# Output of a DFT surrogate for real and hypothetical materials (not first-principles results)

formula & space group & theory & modulus of elasticity in shear [GPa] \\
\hline
K$_{2}$LiAlH$_{6}$ & R-3m, #166 & ML-DFT-r2SCAN & 22.9 \\
Ac$_{4}$Pt$_{2}$ThTe$_{8}$ & I-4, #82 & ML-r2SCAN+rVV10 & 24.8 \\